Approximate values from a learned model for known or invented materials (not simulated directly)

ML-r2SCAN run on intermetallic CaCoIn5 [#123] finished: imaginary part of the dielectric constant due to interband transitions at 5 eV = 4.72
ML-r2SCAN run on Y3HfRu4 [P4/mmm] finished: imaginary part of the dielectric constant due to interband transitions at 5 eV = 11.2
ML-r2SCAN+rVV10 run on CaAg3Sb2Pd2 [Fmm2] finished: imaginary part of the dielectric constant due to interband transitions at 5 eV = 6.33
ML-r2SCAN run on intermetallic Ti2Re [#139] finished: imaginary part of the dielectric constant due to interband transitions at 5 eV = 13.8